{"formula": "TaN on β-Ga2O3(100)", "xc": "ML-DFT (r2SCAN)", "interface energy [J/m²]": -2.53}
{"formula": "Ru2Si contact on Cd2SeTe (001)", "xc": "ML-DFT (r2SCAN)", "interface energy [J/m²]": 1.29}
{"formula": "PtZn contact on InGaAs2 (001)", "xc": "ML-DFT (r2SCAN)", "interface energy [J/m²]": 0.89}
{"formula": "WB2 contact on 6H-SiC (000-1)", "xc": "ML-DFT (r2SCAN)", "interface energy [J/m²]": 1.38}
{"formula": "Er5Ga3 contact on ZnSe (001)", "xc": "ML-DFT (r2SCAN)", "interface energy [J/m²]": -1.78}
{"formula": "Zr3Cu4Si2 contact on AlN (000-1)", "xc": "ML-DFT (r2SCAN)", "interface energy [J/m²]": 1.67}
{"formula": "NiSb2 contact on InP (110)", "xc": "ML-DFT (r2SCAN)", "interface energy [J/m²]": 0.79}
{"formula": "LaOs2 contact on InAlAs2 (110)", "xc": "ML-DFT (r2SCAN)", "interface energy [J/m²]": -0.93}
{"formula": "TiIr3 contact on AlN (0001)", "xc": "ML-DFT (r2SCAN)", "interface energy [J/m²]": 2.18}
{"formula": "CoSb contact on AlGaAs2 (001)", "xc": "ML-DFT (r2SCAN)", "interface energy [J/m²]": 1.07}
{"formula": "Ca5Ag3 contact on 3C-SiC (100)", "xc": "ML-DFT (r2SCAN)", "interface energy [J/m²]": 1.43}
{"formula": "YGa2 on AlGaN2(10-10)", "xc": "ML-DFT (r2SCAN)", "interface energy [J/m²]": 1.01}
{"formula": "YIn3 contact on Si (111), with Pt segregation", "xc": "ML-DFT (r2SCAN)", "interface energy [J/m²]": -0.02}
{"formula": "Nb3Os contact on SiGe (100)", "xc": "ML-DFT (r2SCAN)", "interface energy [J/m²]": 0.54}
{"formula": "PtSn contact on AlN (10-10)", "xc": "ML-DFT (r2SCAN)", "interface energy [J/m²]": 2.30}
{"formula": "V2Ga5 on GaSb(001)", "xc": "ML-DFT (r2SCAN)", "interface energy [J/m²]": 1.09}
{"formula": "IrSn contact on ZnO (10-10)", "xc": "ML-DFT (r2SCAN)", "interface energy [J/m²]": 1.08}
{"formula": "ZrB2 on Cd2SeTe(110)", "xc": "ML-DFT (r2SCAN)", "interface energy [J/m²]": 1.49}
{"formula": "MgIn contact on Si (100)", "xc": "ML-DFT (r2SCAN)", "interface energy [J/m²]": 0.77}
{"formula": "YPb3 contact on AlGaN2 (0001)", "xc": "ML-DFT (r2SCAN)", "interface energy [J/m²]": 0.56}
{"formula": "LaOs2 contact on In2AsP (001)", "xc": "ML-DFT (r2SCAN)", "interface energy [J/m²]": -1.31}
{"formula": "Mo2N contact on Si (100)", "xc": "ML-DFT (r2SCAN)", "interface energy [J/m²]": 1.05}
{"formula": "ScRh3 contact on AlP (110)", "xc": "ML-DFT (r2SCAN)", "interface energy [J/m²]": -0.24}
{"formula": "RuB2 contact on N-terminated diamond (100)", "xc": "ML-DFT (r2SCAN)", "interface energy [J/m²]": 3.43}
{"formula": "PdZn on AlGaSb2(110)", "xc": "ML-DFT (r2SCAN)", "interface energy [J/m²]": 0.49}
{"formula": "Pt2Sn3 on N-terminated diamond(110)", "xc": "ML-DFT (r2SCAN)", "interface energy [J/m²]": 5.07}
{"formula": "LuSi contact on AlAs (110)", "xc": "ML-DFT (r2SCAN)", "interface energy [J/m²]": 0.06}
{"formula": "La contact on ZnS (110)", "xc": "ML-DFT (r2SCAN)", "interface energy [J/m²]": -4.85}
{"formula": "NiGa on GaN(0001)", "xc": "ML-DFT (r2SCAN)", "interface energy [J/m²]": 1.42}
{"formula": "PdH contact on SiGe (100)", "xc": "ML-DFT (r2SCAN)", "interface energy [J/m²]": -0.70}
{"formula": "CrP2 on Ge(001)", "xc": "ML-DFT (r2SCAN)", "interface energy [J/m²]": 1.30}
{"formula": "AuPb2 on 6H-SiC(000-1)", "xc": "ML-DFT (r2SCAN)", "interface energy [J/m²]": 1.75}